Machine-learning estimates, not calculations

a MgAu (110)/MgI₂ (0001) junction was studied in estimated r2SCAN+rVV10 (remark: this method failed a lab check: work of separation), where its ideal work of separation equals 0.28 J/m².